Machine-learning estimates, not calculations

According to ML-predicted r²SCAN+rVV10, a TiAl (001)/GaP (100) stack (remark: this method failed a lab check: work of separation) has a work of separation (WoS) of 3.92 J/m2.
According to ML-predicted r²SCAN+rVV10, a Nb2C (100)/BeO (10-10) stack (remark: this method failed a lab check: work of separation) has a work of separation (WoS) of 1.43 J/m2.
At the ML-predicted r²SCAN+rVV10 level, a NbAu2 (10-10)/ThGe (100) stack shows a work of separation (WoS) of 3.07 J/m2.
At the ML-predicted r²SCAN+rVV10 level, a TiGe2 (010)/FeNi3 (110) stack shows a work of separation (WoS) of 3.62 J/m2.